Machine-learning estimates, not calculations

Interstitial As, q = 0 in SiC in P63mc (4H) was studied in ML-HSE06, where its kinetic barrier to long-range diffusion equals 1.72 eV.